# Neural-network predictions for possibly hypothetical materials

When a (110)-oriented surface of FeW2C3 in Immm, no. 71 is calculated with ML-DFT-r2SCAN, the adsorption energy of H by r2SCAN is -0.43 eV. When a (10-11)-oriented surface of ULaTa2C4 in R3m, no. 160 is calculated with ML-RPBE, the adsorption energy of H by RPBE is -0.78 eV. When the (001) surface of CaNi2Ga2B in P4/mmm is calculated with an ML model of the study of adsorption in HSE06 (starting from r2SCAN's structures), the adsorption energy of H by HSE06 is -0.38 eV. When a (112)-oriented surface of Hf8AlCo4Si3As5 in C2/c, no. 15 is calculated with an ML model of the study of adsorption in HSE06+D4 (starting from r2SCAN's structures), the adsorption energy of S by HSE06+D4 is -3.06 eV. When a (101)-oriented surface of VMn4Be in P4/nmm, no. 129 is calculated with ML-RPBE, the adsorption energy of N by RPBE is -1.69 eV. We ran an ML model of the study of adsorption in HSE06 (starting from r2SCAN+rVV10's structures) on a (10-2)-oriented surface of BaP2 in P2_1/m, no. 11 and found that its adsorption energy of CO by HSE06 is -0.37 eV. We ran ML-RPBE on a (001)-oriented surface of WRhPt4 in Pmmm, no. 47 and found that its adsorption energy of N by RPBE is 0.36 eV. We ran an ML model of the study of adsorption in HSE06+D4 (starting from r2SCAN's structures) on a (110)-oriented surface of Ce4BiHg3 in I4/mmm, no. 139 and found that its adsorption energy of F by HSE06+D4 is -2.67 eV. We ran ML-RPBE on a (0001)-oriented surface of CaScCu3Sb3 in P6_3/mmc, no. 194 and found that its adsorption energy of NH2 by RPBE is -0.49 eV. We ran ML-RPBE on a (010)-oriented surface of Ir3Sn2Si in P2_1/c, no. 14 and found that its adsorption energy of CH3 by RPBE is 0.47 eV. When a (110)-oriented surface of CrPt5Sb in P4/mmm, no. 123 is calculated with ML-RPBE, the adsorption energy of O by RPBE is 0.52 eV. We ran ML-RPBE on a (110)-oriented surface of ZrHf3N4 in Cmmm, no. 65 and found that its adsorption energy of O by RPBE is -1.73 eV. We ran ML-BEEF-vdW, on RPBE's structures on a (401)-oriented surface of HfTaO4 in C2/m, no. 12 and found that its adsorption energy of O by BEEF-vdW is -1.72 eV. When a (100)-oriented surface of Sn2WNi20B6 in Fm-3m, no. 225 is calculated with an ML model of the study of adsorption in HSE06+D4 (starting from r2SCAN's structures), the adsorption energy of CO by HSE06+D4 is -2.20 eV. We ran ML-RPBE on the (001) surface of Y2AuNi in Amm2 and found that its adsorption energy of H by RPBE is -0.56 eV. When a (210)-oriented surface of orthorhombic dinickel germanide is calculated with an ML model of the study of adsorption in HSE06+D4 (starting from r2SCAN's structures), the adsorption energy of O by HSE06+D4 is 0.62 eV. We ran an ML model of the study of adsorption in HSE06 (starting from r2SCAN's structures) on a (110)-oriented surface of PdSeF in P4/mmm, no. 123 and found that its adsorption energy of CO by HSE06 is -0.55 eV. When a (100)-oriented surface of Mn5Co5Ga2 in Cm, no. 8 is calculated with ML-RPBE, the adsorption energy of CO by RPBE is -1.72 eV. When the (100) surface of HfSi2N4 in Pnma is calculated with an ML model of the study of adsorption in HSE06 (starting from r2SCAN+rVV10's structures), the adsorption energy of O by HSE06 is 1.50 eV. When a (11-1)-oriented surface of NaSbSe2 in C2/c, no. 15 is calculated with ML-RPBE, the adsorption energy of O by RPBE is 1.70 eV. When a (100)-oriented surface of Ta4Ge in Cmmm, no. 65 is calculated with ML-DFT-r2SCAN, the adsorption energy of H by r2SCAN is -1.14 eV. When a (100)-oriented surface of calcium telluride (CaTe) in Fm-3m, no. 225 is calculated with ML-BEEF-vdW, on RPBE's structures, the adsorption energy of H by BEEF-vdW is 1.72 eV. We ran an ML model of the study of adsorption in HSE06 (starting from r2SCAN's structures) on a (110)-oriented surface of Fe3PtSb8 in P2/m, no. 10 and found that its adsorption energy of S by HSE06 is -0.31 eV. We ran ML-DFT-r2SCAN on the (201) surface of SnCrO2 in C2/m and found that its adsorption energy of H by r2SCAN is -0.26 eV. When the (10-11) surface of LuCoGe in P-62m is calculated with ML-BEEF-vdW, on RPBE's structures, the adsorption energy of CO by BEEF-vdW is -2.15 eV. We ran ML-RPBE on the (110) surface of Sc3AuIn2 in P4/mmm and found that its adsorption energy of H by RPBE is -0.58 eV. We ran ML-DFT-r2SCAN on a (001)-oriented surface of Hf3Rh2Ni4 in P-1, no. 2 and found that its adsorption energy of CH3 by r2SCAN is -0.03 eV. When the (001) surface of Y5AuTe4 in I4/mmm is calculated with ML-BEEF-vdW, on RPBE's structures, the adsorption energy of N by BEEF-vdW is -0.52 eV. When a (011)-oriented surface of zinc orthoarsenate (Zn3(AsO4)2) in P2_1/c, no. 14 is calculated with an ML model of the study of adsorption in HSE06+D4 (starting from r2SCAN's structures), the adsorption energy of OH by HSE06+D4 is 2.21 eV. When a (10-1)-oriented surface of IrCu2Zn2 in C2/c, no. 15 is calculated with ML-RPBE, the adsorption energy of O by RPBE is 0.72 eV. We ran ML-DFT-r2SCAN on a (0001)-oriented surface of SrZn in R-3m, no. 166 and found that its adsorption energy of CO by r2SCAN is -0.93 eV. We ran ML-RPBE on a (0001)-oriented surface of V2PtN in P6_3/mmc, no. 194 and found that its adsorption energy of S by RPBE is -2.42 eV.